Estimates from a network trained on simulations for materials that may not exist

* NiAl/Si(110): ML-r2SCAN interfacial energy per unit area (γ<sub>int</sub>) 1.00 J/m²
* Nb<sub>2</sub>AlC/InGaP<sub>2</sub>(001): ML-r2SCAN interfacial energy per unit area (γ<sub>int</sub>) 0.12 J/m²
* Tl/AlGaN<sub>2</sub>(000-1): ML-r2SCAN interfacial energy per unit area (γ<sub>int</sub>) 2.07 J/m²
* VGe<sub>2</sub>/AlGaN<sub>2</sub>(000-1): ML-r2SCAN interfacial energy per unit area (γ<sub>int</sub>) 2.01 J/m²
* TiFe<sub>2</sub>Ga/Si(110): ML-r2SCAN interfacial energy per unit area (γ<sub>int</sub>) 0.61 J/m²
* YAu/InAlAs<sub>2</sub>(001): ML-r2SCAN interfacial energy per unit area (γ<sub>int</sub>) -0.43 J/m²
* NbAl<sub>3</sub>/ZnO(000-1): ML-r2SCAN interfacial energy per unit area (γ<sub>int</sub>) -3.30 J/m²
* RhGa/H-terminated diamond(111): ML-r2SCAN interfacial energy per unit area (γ<sub>int</sub>) 0.22 J/m²
* Hf<sub>2</sub>Ni/Ge(110): ML-r2SCAN interfacial energy per unit area (γ<sub>int</sub>) -0.02 J/m²
* GdSi/H-terminated diamond(111): ML-r2SCAN interfacial energy per unit area (γ<sub>int</sub>) 0.17 J/m²
* VCoSi on GaP(001): ML-r2SCAN interfacial energy per unit area (γ<sub>int</sub>) 1.53 J/m²
* ScSi/GaAs(110): ML-r2SCAN interfacial energy per unit area (γ<sub>int</sub>) -0.26 J/m²
* PtTe/ZnTe(001): ML-r2SCAN interfacial energy per unit area (γ<sub>int</sub>) 0.66 J/m²
* MgLa on AlGaN2(000-1): ML-r2SCAN interfacial energy per unit area (γ<sub>int</sub>) -0.23 J/m²
* C<sub>49</sub>-TiSi<sub>2</sub>/AlN(000-1): ML-r2SCAN interfacial energy per unit area (γ<sub>int</sub>) 2.11 J/m²
* Y<sub>3</sub>Au<sub>2</sub>/AlGaN<sub>2</sub>(000-1): ML-r2SCAN interfacial energy per unit area (γ<sub>int</sub>) 0.12 J/m²
* Pt<sub>2</sub>Sn<sub>3</sub>/BP(001): ML-r2SCAN interfacial energy per unit area (γ<sub>int</sub>) 0.94 J/m²
* CaSi<sub>2</sub>/c-BN(110): ML-r2SCAN interfacial energy per unit area (γ<sub>int</sub>) 2.86 J/m²
* Nb<sub>3</sub>Sn/Si(110): ML-r2SCAN interfacial energy per unit area (γ<sub>int</sub>) 0.23 J/m²
* Rh2Si on AlGaAs2(110): ML-r2SCAN interfacial energy per unit area (γ<sub>int</sub>) 0.85 J/m²
* Ni on CdSe(0001): ML-r2SCAN interfacial energy per unit area (γ<sub>int</sub>) 1.16 J/m²
* PdCu<sub>3</sub>/BeTe(110): ML-r2SCAN interfacial energy per unit area (γ<sub>int</sub>) 0.92 J/m²
* ZrN/CdS(0001): ML-r2SCAN interfacial energy per unit area (γ<sub>int</sub>) 0.33 J/m²
* WRh<sub>3</sub>/Ga<sub>2</sub>AsSb(001): ML-r2SCAN interfacial energy per unit area (γ<sub>int</sub>) 0.44 J/m²